Machine-learning estimates, not calculations

Pm-3m SrTiO3(100) on P-31m BaSb2O6(10-12) by surrogate r2SCAN+rVV10 => work of separation (WoS) 1.38 J/m^2
hexagonal AuSn(10-10) grown on cubic SrS(100) by surrogate r2SCAN+rVV10 (remark: this method failed a lab check: work of separation) => work of separation (WoS) 0.68 J/m^2
orthorhombic Ti6Ge5(010) grown on tetragonal Ba4Sb2O(001) by surrogate r2SCAN+rVV10 (remark: this method failed a lab check: work of separation) => work of separation (WoS) 0.91 J/m^2
orthorhombic Sr2Nb2O7(010) grown on cubic KZnF3(100) by surrogate r2SCAN+rVV10 => work of separation (WoS) 0.95 J/m^2
B2 ErMg(110) grown on rhombohedral LaCuO3(10-14) by surrogate r2SCAN+rVV10 => work of separation (WoS) 6.49 J/m^2
orthorhombic CaAg(010) grown on hexagonal Zr5Si3(0001) by surrogate r2SCAN+rVV10 => work of separation (WoS) 1.8 J/m^2
Fm-3m Fe3Al(110) on Pm-3m Pd3Sn(100) by surrogate r2SCAN+rVV10 => work of separation (WoS) 3.99 J/m^2
rhombohedral MoB2(10-11) grown on tetragonal WB(001) by surrogate r2SCAN+rVV10 => work of separation (WoS) 4.62 J/m^2
Ca(001) on Ta2C(01−12) (anti-CdI2 structure) by surrogate r2SCAN+rVV10 (remark: this method has passed no lab check, and failed one on pairs that react) => interfacial cleavage energy 2.14 J/m^2
orthorhombic PdGe(111) grown on cubic ZrN(100) by surrogate r2SCAN+rVV10 => work of separation (WoS) 2.05 J/m^2
monoclinic BiO2(11-1) grown on tetragonal BPO4(100) by surrogate r2SCAN+rVV10 => work of separation (WoS) 0.21 J/m^2
hexagonal NbN(10-10) grown on hexagonal WB2(0001) by surrogate r2SCAN+rVV10 => work of separation (WoS) 4.49 J/m^2
Fm-3m YSe(100) on Fm-3m ScSe(100) by surrogate r2SCAN+rVV10 => work of separation (WoS) 0.46 J/m^2
tetragonal Sr3Ti2O7(001) grown on tetragonal KN3(001) by surrogate r2SCAN+rVV10 => work of separation (WoS) 0.32 J/m^2
L12 HfIr3(110) grown on cubic ScPt3(111) by surrogate r2SCAN+rVV10 => work of separation (WoS) 4.23 J/m^2
trigonal BaZnO2(10-10) grown on cubic InSb(110) by surrogate r2SCAN+rVV10 => work of separation (WoS) 1.03 J/m^2
Cmcm Nb2B3(010) on Pnma Co2Si(101) by surrogate r2SCAN+rVV10 => work of separation (WoS) 4.93 J/m^2
Pnma Ni2Si(101) on R-3m RbSmS2(0001) by surrogate r2SCAN+rVV10 (remark: this method failed a lab check: work of separation) => work of separation (WoS) 0.45 J/m^2
tetragonal Pd4Se(110) grown on tetragonal YSi2(101) by surrogate r2SCAN+rVV10 => work of separation (WoS) 3.88 J/m^2
TaN(11-20) (P-62m) grown on orthorhombic Rb2ZnCl4(011) by surrogate r2SCAN+rVV10 (remark: this method failed a lab check: work of separation) => work of separation (WoS) 0.36 J/m^2
trigonal Ni2In3(01-11) grown on cubic TiW(111) [bcc (111)] by surrogate r2SCAN+rVV10 => work of separation (WoS) 3.16 J/m^2
β-Mo2N(101) grown on δ-NbN(100) by surrogate r2SCAN+rVV10 => work of separation (WoS) 3.67 J/m^2
fcc Rh(111) grown on cubic Co2MnSi(111) by surrogate r2SCAN+rVV10 => work of separation (WoS) 4.76 J/m^2
hexagonal AuSn(10-10) grown on anti-PbCl2-type Cs2S(001) by surrogate r2SCAN+rVV10 (remark: this method failed a lab check: work of separation) => work of separation (WoS) 0.76 J/m^2